Estimated by a model fitted to DFT

| Formula | Symmetry | System | Functional | Remark | Result |
|---|---|---|---|---|---|
| MgO | Fm-3m | interstitial C next to interstitial K | estimated HSE06 | shallow levels aren't counted | transition level ε(+3/+5) measured down from the CBM 5.4 eV |
| zinc-blende GaP | F-43m | As on P's site next to interstitial H | ML-HSE06 | shallow levels aren't counted | transition level ε(−1/+1) measured down from the CBM 0.97 eV |
| diamond-cubic Ge | Fd-3m | Si on Ge's site next to interstitial Fe | estimated HSE06 | shallow levels aren't counted | transition level ε(0/+1) measured down from the CBM 0.29 eV |
| 2H-WSe2 | - | substitutional niobium on the tungsten site neighboring substitutional tantalum on the tungsten site | surrogate HSE06 | shallow levels aren't counted | transition level ε(−2/−1) measured down from the CBM 1.05 eV |
| bixbyite In2O3 | Ia-3 | Na on In's site next to Zr on In's site | ML-estimated HSE06 | shallow levels aren't counted | transition level ε(0/+1) measured down from the CBM 2.17 eV |
| 4H-SiC | - | substitutional palladium on the silicon site neighboring a potassium interstitial defect | estimated HSE06 | shallow levels aren't counted | transition level ε(−1/0) measured down from the CBM 1.31 eV |
| Si | - | substitutional gold dopant neighboring a nitrogen interstitial defect | ML-HSE06 | shallow levels aren't counted | transition level ε(0/+1) measured down from the CBM 1.01 eV |
| α-Al2O3 | - | substitutional silver on the aluminum site neighboring substitutional boron on the aluminum site | ML-estimated HSE06 | shallow levels aren't counted | transition level ε(−2/−1) measured down from the CBM 5.67 eV |
| InGaZnO4 | P2/m | Mg on In's site next to Ti on Ga's site, an ordered alloy | surrogate HSE06 | shallow levels aren't counted | transition level ε(0/+1) measured down from the CBM 2.83 eV |
| GaAs | - | substitutional sulfur on the arsenic site neighboring a lithium interstitial defect | ML-predicted HSE06 | shallow levels aren't counted | transition level ε(0/+2) measured down from the CBM 0.21 eV |
| ZrSiO4 | I41/amd | vacancy of Zr next to interstitial Co | ML-estimated HSE06 | shallow levels aren't counted | transition level ε(+1/+2) measured down from the CBM 5.87 eV |
| beta-Si3N4 | P63/m | Be on Si's site next to P on Si's site | surrogate HSE06 | shallow levels aren't counted | transition level ε(−1/0) measured down from the CBM 4.88 eV |
| AlAs | - | carbon interstitial defect neighboring a fluorine interstitial defect | estimated HSE06 | shallow levels aren't counted | transition level ε(−3/−1) measured down from the CBM 0.02 eV |
| AlN | - | substitutional boron on the aluminum site neighboring a carbon interstitial defect | ML-HSE06 | shallow levels aren't counted | transition level ε(−2/−1) measured down from the CBM 1.52 eV |
| quartz (SiO2) | P3221, trigonal | silicon-on-oxygen antisite neighboring a sodium interstitial defect | estimated HSE06 | shallow levels aren't counted | transition level ε(+1/+2) measured down from the CBM 5.9 eV |
| GaN | - | substitutional yttrium on the gallium site neighboring the gallium vacancy | ML-predicted HSE06 | shallow levels aren't counted | transition level ε(−1/0) measured down from the CBM 1.74 eV |
| m-ZrO2 | - | substitutional aluminum on the zirconium site neighboring a cobalt interstitial defect | estimated HSE06 | shallow levels aren't counted | transition level ε(0/+1) measured down from the CBM 2.13 eV |